All values below are estimates from a machine-learned model of what the named method would give, not calculations or measurements. Some random noise has been added.

For a system consisting of the In(101)/MgF2(110) junction incorporating a sheet density of 6.1e14 magnesium atoms per cm² (remark: not checked against measurements), the surrogate DFT (r2SCAN) relaxed work of separation (impurity left on the energetically preferred surface) is 0.3 J m-2.
With exchange and correlation described by surrogate DFT (r2SCAN), the interface segregation energy (referenced to the dopant inside the semiconductor, negative if the best interface site attracts it) for tin on a host lattice site at an interface site in the Nb3Sn/Si(100) stack (remark: an idealized interface) is -0.5 eV.
System: an interface holding silicon at 0.75 monolayer coverage between W(110) and LaAlO3(10-14) (remark: not checked against measurements); functional: surrogate DFT (r2SCAN); relaxed work of separation: about 1.4 J m-2.
Evaluating the neutral complex binding energy for a single molybdenum adatom and an added oxygen atom on top of the layer in adjacent positions in the 1L MoTe2 lattice with surrogate hybrid DFT (HSE06) gives 1.4 eV.
The E_bind (neutral pair from neutral constituents, positive means attraction) obtained with surrogate hybrid DFT (HSE06) for a substitutional germanium impurity at the titanium site adjacent to a substitutional palladium impurity at the strontium site in tetragonal O3SrTi (I4/mcm) is about 0.12 eV.
For a system consisting of the interface between Cu3Au(111) and C49-structured TiSi2(111) containing 1.3e15 atoms/cm² of boron (remark: this method has passed no lab check, and failed one on pairs that react), the surrogate r2SCAN+rVV10 work of separation is 1.97 J m-2.
